Rough figures, taken from calculations and perturbed at random

| crystal | case | functional | result |
|---|---|---|---|
| zinc-blende GaAs | Si occupying one As site with a single Be atom replacing Ga as its nearest neighbour | approximate HSE06 | transition level below conduction band (-1/-2) 1.25 eV |
| periclase (MgO) | Na on the Mg sublattice in the first coordination shell of a single B atom replacing Mg | approximate HSE06 | transition level below conduction band (0/-1) -0.4 eV |